{"formula": "(0001) KGeB₃ surface", "sg": "No. 166", "case": "from the bulk band edges", "xc": "ML-DFT (r2SCAN)", "ionization energy [eV]": 2.62}
{"formula": "CsSi₄Br₁₁", "sg": "No. 149", "case": "tellurium incorporated on the bromine sublattice (Te_Br), growth conditions giving the lowest defect formation energy", "xc": "ML-r²SCAN+rVV10 with HSE06 band edges", "remark": "further charges may be stable", "formation energy with Fermi level in mid gap [eV]": 0.99}
{"formula": "single-layer molybdenum disulfide supported on magnesium (0001)", "xc": "ML-r²SCAN+rVV10", "unrelaxed work of separation [J/m²]": 0.64}
{"formula": "Pb₆CaSr", "sg": "No. 123", "xc": "ML-DFT (r2SCAN)", "bulk modulus [GPa]": 41.3}
{"formula": "Li₄Zr₄CuSb₃Ru₄", "sg": "No. 143", "xc": "ML-DFT (r2SCAN)", "bulk modulus [GPa]": 135}
{"formula": "Ra2Nb2Bi2TeO13", "sg": "P-1", "xc": "ML-DFT (r2SCAN)", "shear modulus [GPa]": 38.5}
{"formula": "amorphous In₀.₃₃Hf₀.₂₇Ge₀.₂₆Y₀.₁₄O₁.₇₆₅", "xc": "ML-DFT (r2SCAN)", "remark": "a learned potential made the glass", "static dielectric constant": 15.1}
{"formula": "tetragonal trinickel phosphide (100) contact on trigonal tin disulfide (0001)", "xc": "ML-r²SCAN+rVV10 with HSE06 band edges", "remark": "this method failed a lab check", "electron barrier [eV]": 0.48}
{"formula": "GaBiAg₂S₄", "sg": "No. 31", "xc": "ML-DFT (r2SCAN)", "bulk modulus [GPa]": 47.8}
{"formula": "ZrCuO₃", "sg": "No. 15", "xc": "ML-DFT (r2SCAN)", "electronic permittivity by r2SCAN": 5.46}
{"formula": "orthorhombic strontium hafnate (001)/cubic Ca₃BiN (110) heterostructure, fit 3", "xc": "ML-r²SCAN+rVV10 with HSE06 band edges", "valence offset (film less substrate) [eV]": -4.95}
{"formula": "RuRb₃F₆", "sg": "No. 2", "xc": "ML-r²SCAN0", "static permittivity": 5.61}
{"formula": "titanium aluminide (101) on a silica (100) (rutile structure) substrate", "xc": "ML-r²SCAN+rVV10", "remark": "this method failed a lab check", "work of separation [J/m²]": 0.56}
{"formula": "Fe₂Na₂O₃", "sg": "No. 167", "xc": "ML-hybrid DFT (HSE06)", "electronic permittivity": 3.89}
{"formula": "Au₆Pt₂Al₉Ca₃", "sg": "No. 8", "xc": "ML-DFT (r2SCAN)", "predicted band gap [eV]": 0.00}
{"formula": "(01-12) Zr₂PbBa₃O₉ surface", "sg": "No. 164", "xc": "ML-DFT (r2SCAN)", "ionization energy [eV]": 5.35}
{"formula": "ZrNi₂Ga/AlGaN₂ (000-1)", "xc": "ML-DFT (r2SCAN)", "interface energy [J/m²]": 0.47}
{"formula": "VCu6Ir2Ru2W", "sg": "R3m", "xc": "ML-DFT-PBEsol", "bulk modulus [GPa]": 251}
{"formula": "tantalum (110) on a barium sulfate (100) (baryte type) substrate", "xc": "ML-r²SCAN+rVV10 with HSE06 band edges", "electron barrier [eV]": 2.74}
{"formula": "Mo₃V₆C₈", "sg": "No. 193", "case": "neutral vacancy on the vanadium sublattice (v_V), μ_V at the V-rich limit", "xc": "ML-DFT (r2SCAN)", "defect formation energy [eV]": 3.05}
{"formula": "amorphous C39Al38Si23 oxide", "xc": "ML-DFT (r2SCAN)", "remark": "a learned potential made the glass", "static dielectric constant": 4.89}
{"formula": "In₀.₂₅Ga₀.₇₅As₀.₃₇₅P₀.₆₂₅/SiGe (Ge fraction 0.4375) interface grown on Si(001)", "xc": "ML-HSE06 with spin–orbit coupling", "remark": "this method failed a lab check", "electron barrier from the first layer into the second [eV]": -0.22}
{"formula": "(010) VFeO₄ surface", "sg": "No. 13", "case": "from the bulk band edges", "xc": "ML-hybrid DFT (HSE06)", "ionization energy [eV]": 8.24}
{"formula": "(101) Ba₄AsN surface", "sg": "No. 10", "xc": "ML-DFT (r2SCAN)", "surface energy [J/m2]": 0.26}